We used a machine-learned model to estimate what the named method would give for every value below; these are not calculations or measurements. Some random noise has been added.

Our ML-predicted DFT-r2SCAN estimate of the bulk-to-interface segregation energy for a single nitrogen interstitial located at the Si(111)/Mo3Ga (relaxed from COD 4003990) boundary (remark: an idealized interface) is -2.26 eV.
This section concerns a single manganese interstitial at the buried interface of Cu (fcc)-covered Ge(110) (remark: an idealized interface), whose energy of segregation (dopant at the optimal interface site minus dopant in the semiconductor) in ML-predicted DFT-r2SCAN is about -1.7 eV.
At the ML-predicted DFT-r2SCAN level, the work of separation (relaxed separated slabs minus the joined interface, per unit area, with the impurity on its preferred side) for Ag(001) bonded to Ti2N(101) (anti-rutile structure) with boron at 4.7 atoms per nm² in between (remark: not checked against measurements) is about 2.2 J m⁻².
Turning to a layer of Os(0001) on a substrate of RuSi(110) (caesium chloride structure) with 0.62 ML of sulfur sandwiched between them (remark: not checked against measurements), the ML-predicted DFT-r2SCAN relaxed work of separation amounts to 0.5 J m⁻².
Here the solute segregation energy (energy with the dopant at its preferred interface site less that with it in the semiconductor) for one chromium atom in an interstitial position at the interface that Ge(110) forms with Er3Si5 (remark: an idealized interface) is given by ML-predicted DFT-r2SCAN as about -2.7 eV.
Method: ML-predicted DFT-HSE06; property: association energy (positive if bound) for neutral defects; structure: Li in an interstitial position paired with Pt in an interstitial position in diamond cubic elemental silicon; value: 1.2 eV.
Note on a vacancy of Al next to Pd on Al's site in rhombohedral LaAlO3 (R-3c): binding energy (positive if they attract) (between neutral defects) with ML-predicted DFT-HSE06 is 1.39 eV.
